Approximate values from a learned model for materials that may not exist (not first-principles results):

ML-r²SCAN run on Hg3Cu2SiS6 [No. 19] finished: isotope-pure κ_ph at room temperature, averaged over directions (BTE, r2SCAN) = 0.57 W/m-K
ML-r²SCAN run on RbCu2SiBRuS7 [No. 121], at T = 300 K finished: lattice thermal conductivity κ_pure of isotopically pure material = 1.89 W/m-K
ML-r²SCAN run on AuB26N27 [No. 198], at T = 300 K finished: lattice thermal conductivity κ_pure of isotopically pure material = 32.3 W/m-K
ML-r2SCAN+rVV10 run on YSbO4 [P-1], at 300 K finished: lattice thermal conductivity κ_pure of isotopically pure material = 5.6 W/m-K
ML-r2SCAN+rVV10 run on TlKSO4 [No. 11], at T = 300 K finished: lattice thermal conductivity κ_pure of isotopically pure material = 0.59 W/m-K
ML-r²SCAN run on Hg3MgRb2Cs2Sb4Te12 [No. 11], temperature: 300 finished: isotope-pure κ_ph at room temperature, averaged over directions (BTE, r2SCAN) = 0.272 W/m-K
ML-r²SCAN run on disilicon dinitride oxide [No. 44], at T = 300 K finished: lattice thermal conductivity κ_pure of isotopically pure material = 123 W/m-K
ML-r2SCAN+rVV10 run on Bi5P3Se3 [No. 25] finished: isotope-pure κ_ph at room temperature, averaged over directions (BTE, r2SCAN) = 1.52 W/m-K